Estimates for ideal, clean interfaces

ML-predicted r²SCAN+rVV10 run on Fm-3m Ca(110) on R-3m RbLuSe2(0001) (remark: this method failed a lab check: work of separation) finished: work of separation = 0.32 J/m²
ML-predicted r²SCAN+rVV10 run on P63/mmc Cr2AlC(0001) on P6/mmm NbB2(0001) finished: work of separation = 5.86 J/m²